Machine-learning estimates, not calculations

| Crystal | Symmetry | System | Theory | Remark | Result |
|---|---|---|---|---|---|
| monoclinic HfO2 | - | Be on Hf's site next to N on O's site | estimated HSE06 | shallow levels aren't counted | ε(+1/0) above the valence band maximum 2.57 eV |
| orthorhombic Si2N2O | - | In occupying one Si site next to P on the Si sublattice | ML-predicted HSE06 | - | energy released by the reaction In_Si(-1) + P_Si(+1) → In_Si–P_Si(0) 1.05 eV |
| ZrO2 | P42/nmc | interstitial Cr atoms in the +2 charge state, tetragonal | ML-HSE06 | - | migration barrier 2.28 eV |
| α-quartz SiO2 | - | Be on the Si sublattice paired with an interstitial Li atom at nearest-neighbour distance | ML-HSE06 | - | complex binding energy, Be_Si(-1) + Li_i(+1) → Be_Si–Li_i(0) 1.85 eV |
| C | Fd-3m | interstitial Cu next to interstitial H | surrogate HSE06 | - | neutral-state association energy 2.52 eV |
| rhombohedral perovskite LaAlO3 | - | Lu on La's site next to P on La's site | surrogate HSE06 | - | binding energy evaluated at the valence band's top 0.11 eV |
| SnO | P4/nmm | mobile interstitial K carrying total charge +1, tetragonal | ML-predicted r2SCAN | - | migration barrier 0.58 eV |
| ZnTe | F-43m | complex of Ga replacing a Zn atom and an extra, interstitial Ni atom | ML-estimated HSE06 | - | binding energy for Ga_Zn(+1) + Ni_i(+1) → Ga_Zn–Ni_i(+2) -0.25 eV |
| zinc-blende GaP | F-43m | C at an interstitial site in the first coordination shell of a single Cl atom replacing P | estimated HSE06 | - | binding energy at E_F = the conduction band's bottom 1.42 eV |
| 4H-SiC | P63mc | complex of F on the C sublattice and substitutional Pt on the C site at nearest-neighbour separation | ML-HSE06 | - | binding energy associated with F_C(+2) + Pt_C(+1) → F_C–Pt_C(+3) 0.83 eV |
| diamond cubic Si | - | one Cu atom in an interstitial position and the V_Si defect on neighbouring sites | ML-predicted HSE06 | - | binding energy (Fermi level at the conduction band's bottom) 1.92 eV |
| wurtzite GaN | - | P on the Ga site beside Li substituting for Ga | surrogate HSE06 | shallow levels aren't counted | +1/0 thermodynamic level (from VBM) 0.52 eV |
| hexagonal La2O3 | - | interstitial Cl atom as a nearest neighbour of the Si-on-La substitution | ML-predicted HSE06 | shallow levels aren't counted | position of the 0/-2 level above the VBM 4.81 eV |
| HfZrO4 | Pc | Ge on Zr's site next to interstitial Zr, an ordered alloy | ML-HSE06 | shallow levels aren't counted | transition level above valence band (0/-1) 4.73 eV |
| zinc-blende ZnSe | - | nearest-neighbor pair of a Cl atom at an interstitial site and La at a Zn site | ML-HSE06 | shallow levels aren't counted | transition level above valence band (+1/0) 0.4 eV |
| α-Al2O3 | - | Sc_Al-Cl_i complex | ML-estimated HSE06 | - | binding energy with pair and constituents neutral 0.6 eV |
| WS2 | P63/mmc | La migration by the interstitial mechanism, bulk 2H, charge +3 | surrogate HSE06 | - | diffusion barrier 1.5 eV |
| AlAs | - | Ga interstitial carrying total charge -1, zinc-blende | ML-HSE06 | - | activation energy for migration 1.17 eV |
| β-Si3N4 | - | Sn on Si's site next to Sn on Si's site | surrogate HSE06 | - | binding energy (positive if they attract) (between neutral defects) -0.18 eV |
| MoS2 | - | interstitial H atoms [-1], bulk 2H | surrogate r2SCAN | - | migration barrier 0.72 eV |
| rock-salt TiC | - | Ti-site Pd with an adjacent Ti vacancy | ML-r2SCAN | - | hopping barrier for long-range diffusion 4.77 eV |
| zinc-blende CdTe | - | Ga at a Cd site paired with Re in place of one Cd atom | estimated HSE06 | shallow levels aren't counted | position of the +2/+1 level above the VBM 0.98 eV |
| wurtzite BeO | - | nearest-neighbour pair of Na on the Be sublattice and one Sc atom in place of a host Be atom | estimated HSE06 | shallow levels aren't counted | +2/+1 charge-state transition energy above the VBM 0.04 eV |
| crystalline InGaZnO4, with Ga and Zn ordered in rows | - | Sr at a site normally held by In in the first coordination shell of Y occupying one Zn site | estimated HSE06 | - | binding energy (positive if they attract) (between neutral defects) 2.86 eV |
| fluorite CaF2 | - | tin replacing a calcium atom beside a C_F substitution | ML-predicted HSE06 | - | binding energy (positive if they attract) (C_F(+3) + Sn_Ca(+2) → C_F–Sn_Ca(+5)) -0.65 eV |
| In0.5Ga0.5As, with In and Ga in alternate (001) planes (the real alloy is mostly random) | - | nearest-neighbor pair of a V_Ga vacancy and Mg replacing an In atom | ML-estimated HSE06 | - | binding energy (positive if they attract) (Mg_In(-1) + v_Ga(-1) + h⁺ → Mg_In–v_Ga(-1)) 0.19 eV |
| zinc-blende GaSb | - | Mg on Ga's site next to Sr on Ga's site | surrogate HSE06 | shallow levels aren't counted | ε(0/-1) above the valence band maximum 0.06 eV |
| periclase (MgO) | - | Be in place of one Mg atom paired with a Cu interstitial | surrogate HSE06 | - | binding energy (positive if they attract) (between neutral defects) 1.56 eV |
| anatase TiO2 | - | Cl on O's site next to Hf on Ti's site | estimated HSE06 | shallow levels aren't counted | transition level below conduction band (+3/+1) 2.54 eV |
| ceria (CeO2) | - | Y substituting for Ce next to interstitial Cu | ML-estimated HSE06 | shallow levels aren't counted | ε(0/-2) measured down from the conduction band edge 0.04 eV |
| bixbyite Y2O3 | - | complex of the Cu interstitial and one K atom in an interstitial position at nearest-neighbour separation | ML-predicted HSE06 | shallow levels aren't counted | transition level above valence band (+2/0) 4.47 eV |
| quartz-type GeO2 | - | nearest-neighbor pair of Mg on the Ge site and F on the O site | estimated HSE06 | shallow levels aren't counted | 0/-1 thermodynamic level (from VBM) 2.17 eV |